1. YPtGa in Pnma: ML-DFT (r2SCAN) (remark: without LO-TO splitting) highest Γ-point phonon frequency 212 cm-1
2. CaS(100)/Ge(110), fit 2: ML-r2SCAN+rVV10 (remark: this method failed a lab check) work of separation 0.41 J m⁻²
3. TiWN in Cmcm, (111) face: ML-DFT (r2SCAN) specific surface energy 2.44 J m⁻²
4. a-SiO2–MgO–GeO2 (59 mol% SiO2, 34 mol% MgO, 7 mol% GeO2): ML-r2SCAN+rVV10 (remark: a learned potential made the glass) energy of formation -2.87 eV/atom
5. MgTiO3 in R-3, neutral missing Mg atom (v_Mg), Mg-rich: ML-DFT (r2SCAN) energy of formation 9.48 eV
6. a-ZnO-In2O3-Ga2O3 (molar ratio 67.5:21.9:10.6): ML-r2SCAN+rVV10 (remark: a learned potential made the glass) density 6.02 g/cc
7. film of CaTiO3(100) on Ge(100), fit 4: ML-r2SCAN+rVV10 with HSE06 band edges ΔEv (CaTiO3 relative to Ge) -3.82 eV
8. Cs2CuHgCl6 in I4/mmm: ML-r2SCAN+U+rVV10 valence-band hole effective mass 1.28 m_0
9. FeAs2 in Pnnm, (110) face, from the bulk band edges: ML-DFT (r2SCAN) valence band maximum below the vacuum level 5.33 eV
10. ScPt on InAs(110): ML-DFT (r2SCAN) interface energy E_int 0.23 J m⁻²
11. a-SiO2–TiO2 (55 mol% SiO2, 45 mol% TiO2): ML-DFT (r2SCAN) (remark: a learned potential made the glass) predicted Eg (with band tails) 3.25 eV
12. Dy2ZnS4 in Pnma: ML-DFT (r2SCAN) static dielectric constant ε0 13.2